Surrogate-model predictions

Calculations on InBi(001) [P4/nmm] on top of LaZn$_5$(11-21) [P6/mmm] with ML-estimated r²SCAN+rVV10 yield a work of separation per unit area of 1.23 J m-2. With ML-estimated r²SCAN+rVV10, we obtain for Co$_2$MnSi(110) [Fm-3m] on top of Nb$_6$C$_5$(021) [C2/m] a work of separation per unit area of 3.15 J m-2. With ML-estimated r²SCAN+rVV10, we obtain for Os(0001) on LiTaO3(11−20) (lithium niobate structure) (remark: this method failed a lab check: a work of adhesion's change between two substrates) an interface separation energy of 1.6 J m-2. Calculations on TiRu(110) [Pm-3m] on top of AgGaS$_2$(101) [I-42d] with ML-estimated r²SCAN+rVV10 (remark: this method failed a lab check: work of separation) yield a work of separation per unit area of 2.51 J m-2. Calculations on LiGa(111) [Fd-3m] on top of BaO$_2$H$_2$(001) [P2$_1$/c] with ML-estimated r²SCAN+rVV10 (remark: this method failed a lab check: work of separation) yield a work of separation per unit area of 0.94 J m-2. Calculations on TaN(100) [Fm-3m] on top of XeF$_3$(11-1) [P2$_1$/c] with ML-estimated r²SCAN+rVV10 (remark: this method failed a lab check: work of separation) yield a work of separation per unit area of 4.93 J m-2. Calculations on GaP(110) [F-43m] on top of YCrO$_3$(100) [Pnma] with ML-estimated r²SCAN+rVV10 yield a work of separation per unit area of 1.62 J m-2. Calculations on RuB$_2$(110) [Pmmn] on top of TiIr$_3$(110) [Pm-3m] with ML-estimated r²SCAN+rVV10 yield a work of separation per unit area of 5.18 J m-2. With ML-estimated r²SCAN+rVV10, we obtain for P63/mmc Ti(0001) on F-43m InP(100) (remark: this method failed a lab check: work of separation) a work of separation per unit area of 3.5 J m-2. Calculations on V$_5$Si$_3$(100) [I4/mcm] on top of NbO(100) [Pm-3m] with ML-estimated r²SCAN+rVV10 yield a work of separation per unit area of 4.14 J m-2. Calculations on Ti$_2$N(111) [P4$_2$/mnm] on top of PdTe$_2$(0001) [P-3m1] with ML-estimated r²SCAN+rVV10 yield a work of separation per unit area of 2.63 J m-2. Calculations on YZn(111) [Pm-3m] on top of Ti$_2$AlC(0001) [P6$_3$/mmc] with ML-estimated r²SCAN+rVV10 yield a work of separation per unit area of 3.18 J m-2. With ML-estimated r²SCAN+rVV10, we obtain for CuS$_2$(100) [Pa-3] on top of ZrO$_2$(001) [P4$_2$/nmc] (remark: this method failed a lab check: work of separation) a work of separation per unit area of 0.38 J m-2. Calculations on Sr(10-11) [P6$_3$/mmc] on top of V(110) [Im-3m] with ML-estimated r²SCAN+rVV10 yield a work of separation per unit area of 1.84 J m-2. With ML-estimated r²SCAN+rVV10, we obtain for NbAs(101) [I4$_1$md] on top of CrGeTe$_3$(0001) [R-3] (remark: this method failed a lab check: work of separation) a work of separation per unit area of 0.74 J m-2. Calculations on Ca$_2$SnO$_4$(101) [Pbam] on top of BaTiO$_3$(11-20) [R3m] with ML-estimated r²SCAN+rVV10 yield a work of separation per unit area of 1.09 J m-2.